Values estimated by a neural network for real and hypothetical materials (not simulated directly)

ML-DFT-r2SCAN predicts that the (11-23) surface of V6MgPt2 (space group R-3m) has a γ_surf of 2.36 J m-2.
ML-r2SCAN with HSE06's shift gives amorphous Si-B-O-N (cation ratio Si:B = 50:50, N/(N+O) = 0.25) (remark: a learned potential made the glass; this method failed a lab check) an estimated Eg (Tauc) of 5.54 eV.
ML-r2SCAN+rVV10 gives TlB3O5 (space group P212121) a bulk modulus of 36.9 GPa.
ML-r2SCAN and r2SCAN+rVV10 gives Cs4K2Te3Se12 (space group C2/m) an electronic dielectric constant of 6.87.
an ML model of a dielectric-dependent hybrid+SOC gives the β-In0.25Ga1.75O3/β-Al1.5Ga0.5O3 heterojunction (substrate: β-Al0.75Ga1.25O3(001)) (remark: this method failed a lab check) a conduction band lineup (β-Al1.5Ga0.5O3 measured from β-In0.25Ga1.75O3) of 1.56 eV.
ML-DFT-r2SCAN gives AgPdAlO4 (space group Imma) a heat of formation of -1.39 eV atom⁻¹.
ML-DFT-r2SCAN predicts that TbCuAs2 (space group P4/nmm) has a shear modulus G of 50 GPa.
ML-r2SCAN+rVV10 gives LiZr3Te6 (space group P-31m) an estimated band gap Eg of 0.00 eV.
ML-DFT-HSE06 gives the H vacancy in C8H14N2O9Sr (space group C2/c) (remark: further charges may be stable) a (0/1-) CTL above the VBM of 3.11 eV.
ML-DFT-r2SCAN gives Y2Ni6SiB (space group R-3m) a mean linear CTE at 300 K of 10.5 10⁻⁶/K.
ML-DFT-r2SCAN gives SrCeF4 (space group R-3m) a bulk modulus of 82 GPa.
ML-r2SCAN+U and HSE06 predicts that Ac3Al2CrO9 (space group P-3m1) has a total (electronic + ionic) dielectric constant of 24.0.
ML-r2SCAN+rVV10 predicts that a hexagonal WSe2(0001)/cubic CdTe(110) stack (remark: this method failed a lab check) has an interfacial work of separation of 0.20 J m-2.
an ML model of a learned potential predicts that amorphous Si–Sb–Se (9 at.% Si, 37 at.% Sb and 54 at.% Se) has a ρ_mass of 4.76 g/cc.
ML-HSE06+SOC predicts that the Si0.28125Ge0.71875/Si0.09375Ge0.84375Sn0.0625 heterojunction (substrate: ZnSe(001)) (remark: this method failed a lab check) has a conduction band lineup (Si0.09375Ge0.84375Sn0.0625 measured from Si0.28125Ge0.71875) of 0.05 eV.
ML-DFT-r2SCAN gives Sc5Li2Au (space group I4/mcm) a bulk modulus of 54 GPa.